Machine-learning estimates for known or invented materials.

Within ML-r2SCAN, Cu$_2$InBSe$_4$ (space group I-4) is found to have a clamped-ion permittivity ε$_∞$ computed with the r2SCAN functional of 9.5.
Within ML-r2SCAN, potassium metagallate (space group P6$_3$/mmc) is found to have an ε$_{inf}$ of 3.47.
Within ML-r2SCAN, Ga2Si2Sb2TeSe (space group P3m1) is found to have a clamped-ion permittivity ε$_∞$ computed with the r2SCAN functional of 10.6.
Within ML-r2SCAN, Zn$_3$CoSe$_4$ (space group P-4m2) is found to have a clamped-ion permittivity ε$_∞$ computed with the r2SCAN functional of 6.87.
Within ML-r²SCANh, NaBeAs (space group P4/nmm) is found to have an ε$_{inf}$ of 6.84.
Within ML-r2SCAN, InAl$_2$CrS$_6$ (space group C2/c) is found to have a clamped-ion permittivity ε$_∞$ computed with the r2SCAN functional of 6.93.
Within ML-r2SCAN, KLaMgTeO$_6$ (space group Pc) is found to have a clamped-ion permittivity ε$_∞$ computed with the r2SCAN functional of 3.65.
Within ML-r²SCAN+rVV10 and HSE06, Fr$_3$ScS$_3$ (space group C2/m) is found to have an ε$_{inf}$ of 3.64.
Within ML-r2SCAN, erbium stannate pyrochlore is found to have an ε$_{inf}$ of 4.02.
HgAl2F6 (space group Fd-3m) was studied in ML-r2SCAN, where its clamped-ion permittivity ε$_∞$ computed with the r2SCAN functional equals 2.49.
Within ML-r²SCAN and r²SCAN+rVV10, ZnInGaSe$_3$S (space group P1) is found to have an ε$_{inf}$ of 6.40.
Ag$_2$In$_2$S$_3$Se (space group C2) was studied in ML-r²SCAN and r²SCAN+rVV10, where its ε$_{inf}$ equals 6.92.
BaSrLa$_2$Be$_2$Bi$_2$O$_{12}$ (space group P2$_1$/c) was studied in ML-r2SCAN, where its ε$_{inf}$ equals 4.64.
Within ML-HSE06, MgSnV$_2$O$_8$ (space group C2/m) is found to have an ε$_{inf}$ of 3.53.
Within ML-HSE06, LiCo2VO6 (space group Cmc21) is found to have an ε$_{inf}$ of 4.96.
Ra$_6$SnO$_8$ (space group Fm-3m) was studied in ML-r2SCAN, where its ε$_{inf}$ equals 3.89.
CaAl2In2Fe5Co4O21 (space group P-1) was studied in ML-r²SCAN+U and HSE06, where its ε$_{inf}$ equals 5.39.
Ba$_2$ZnBN$_3$ (space group C2/m) was studied in ML-r2SCAN, where its clamped-ion permittivity ε$_∞$ computed with the r2SCAN functional equals 5.05.
SrYAlTiO$_6$ (space group R3) was studied in ML-r2SCAN, where its clamped-ion permittivity ε$_∞$ computed with the r2SCAN functional equals 4.51.
Cs$_2$Cu$_2$ThS$_4$ (space group C2/m) was studied in ML-r2SCAN, where its ε$_{inf}$ equals 5.51.
RbGa2CuMo3O13 (space group Pccm) was studied in ML-r2SCAN, where its ε$_{inf}$ equals 3.75.
Within ML-r2SCAN, Li$_3$Sc(BO$_3$)$_2$ (space group P2$_1$/c) is found to have an ε$_{inf}$ of 2.97.
Within ML-HSE06, calcium carbonate (space group R-3c) is found to have an ε$_{inf}$ of 2.53.
CdCa$_7$Ga$_4$Nb$_4$O$_{24}$ (space group P3m1) was studied in ML-PBE0, where its ε$_{inf}$ equals 4.19.
Within ML-HSEsol, In$_3$GaSb$_4$ (space group P-43m) is found to have an ε$_{inf}$ of 14.2.
Tl$_3$Ce$_3$NpS$_8$ (space group R-3m) was studied in ML-r2SCAN, where its clamped-ion permittivity ε$_∞$ computed with the r2SCAN functional equals 6.24.
Within ML-HSE06, on the structure from B3LYP, strontium magnesium pyrophosphate (space group P2$_1$/c) is found to have an ion-clamped dielectric constant from the HSE06 hybrid functional of 2.52.
MoAs$_2$O$_8$ (space group P2$_1$2$_1$2) was studied in ML-HSE06, where its ε$_{inf}$ equals 3.14.
CaLa$_2$Se$_4$ (space group P2/m) was studied in ML-r²SCAN and r²SCAN+rVV10, where its ε$_{inf}$ equals 5.87.
Within ML-PBE0, SrDy$_2$O$_4$ (space group Fd-3m) is found to have an ε$_{inf}$ of 3.32.
SrZnB$_4$Te$_8$ (space group P1) was studied in ML-r2SCAN, where its clamped-ion permittivity ε$_∞$ computed with the r2SCAN functional equals 8.2.
RaSr$_3$S$_4$ (space group Cmmm) was studied in ML-HSE06, where its ε$_{inf}$ equals 4.23.